ML estimates for possibly hypothetical materials:

Cu₂SrAsP (space group I4mm); ML-DFT (r2SCAN); N(EF): 0.26 per eV per atom
Cr₅Be₂Hf₃ (space group Imma); ML-DFT (r2SCAN); maximum Drude plasma frequency: 2.7 eV